Surrogate-model predictions

BaO2(110) (I4/mmm) covered by BaTiF6(11-20) (R-3m) | surrogate r2SCAN+rVV10 | work of separation: 0.4 J/m²
P63/mmc AuSn(10-11) on P42/mnm MgSb2O6(100) | surrogate r2SCAN+rVV10 (remark: this method failed a lab check: work of separation) | work of separation: 1.3 J/m²
interface between Os(0001) and Mo2N(100) (anti-anatase structure) | surrogate r2SCAN+rVV10 (remark: this method has passed no lab check, and failed one on pairs that react) | work of separation: 4.4 J/m²
YbPd(111) (Pm-3m) covered by Er(0001) (P63/mmc) | surrogate r2SCAN+rVV10 | work of separation: 2.8 J/m²
interface between Zr(0001) and Li2SiO3(100) (lithium metasilicate structure) | surrogate r2SCAN+rVV10 (remark: this method failed a lab check: a work of adhesion's change between two substrates) | work of separation: 1.1 J/m²
P-6m2 MoC(10-10) on I4/mcm Zr2Ni(101) | surrogate r2SCAN+rVV10 | work of separation: 4.7 J/m²
Ta(110) (Im-3m) covered by Pd4Se(001) (P-421c) | surrogate r2SCAN+rVV10 | work of separation: 4.8 J/m²
SrMg(110) (Pm-3m) covered by SmRh(110) (Pm-3m) | surrogate r2SCAN+rVV10 | work of separation: 1.7 J/m²
ZrMo2(100) (Fd-3m) covered by HoMg(110) (Pm-3m) | surrogate r2SCAN+rVV10 | work of separation: 3.2 J/m²
interface between Os(0001) and Sr-terminated SrZrO3(010) (orthorhombic perovskite structure) | surrogate r2SCAN+rVV10 (remark: this method failed a lab check: a work of adhesion's change between two substrates) | work of separation: 1 J/m²
Au(100) (Fm-3m) covered by Pd4S(110) (P-421c) | surrogate r2SCAN+rVV10 | work of separation: 3 J/m²
NiSb(10-10) (P63/mmc) covered by Mo2GaC(0001) (P63/mmc) | surrogate r2SCAN+rVV10 | work of separation: 3 J/m²
BaTiO3(210) (P4mm) covered by WN(0001) (P-6m2) | surrogate r2SCAN+rVV10 (remark: this method failed a lab check: work of separation) | work of separation: 2.8 J/m²
TaSi2(0001) (P6422) covered by YCu5(10-10) (P6/mmm) | surrogate r2SCAN+rVV10 | work of separation: 3.5 J/m²
P63/mmc Ti2InN(10-10) on P63/mmc Re(0001) | surrogate r2SCAN+rVV10 | work of separation: 2.4 J/m²
CdBr2(0001) (P63mc) [4H polytype] covered by RuAl(110) (Pm-3m) | surrogate r2SCAN+rVV10 (remark: this method failed a lab check: work of separation) | work of separation: 0.4 J/m²
AlInAs2(100) (P-4m2) [zincblende (110)] covered by TiTc(110) (Pm-3m) | surrogate r2SCAN+rVV10 (remark: this method failed a lab check: work of separation) | work of separation: 2.6 J/m²
PdSb2(110) (Pa-3) covered by NiSi2(110) (Fm-3m) | surrogate r2SCAN+rVV10 | work of separation: 1.9 J/m²
PaAs(100) (Fm-3m) covered by BaNb4O6(001) (P4/mmm) | surrogate r2SCAN+rVV10 | work of separation: 2.2 J/m²
MgSc2S4(110) (Fd-3m) covered by Nb5Te4(100) (I4/m) | surrogate r2SCAN+rVV10 (remark: this method failed a lab check: work of separation) | work of separation: 0.6 J/m²
ZnGa2O4(100) (Fd-3m) covered by BaTiO3(100) (Amm2) | surrogate r2SCAN+rVV10 | work of separation: 2 J/m²
Pm-3n Mo3Ga(111) on R-3m SmSI(0001) | surrogate r2SCAN+rVV10 (remark: this method failed a lab check: work of separation) | work of separation: 0.9 J/m²
Ge(100) (Fd-3m) covered by ZnSnAs2(110) (I-42d) | surrogate r2SCAN+rVV10 | work of separation: 1.2 J/m²
ScAlN2(010) (Pmc21) [wurtzite (10-10)] covered by PrN(100) (Fm-3m) | surrogate r2SCAN+rVV10 | work of separation: 1.4 J/m²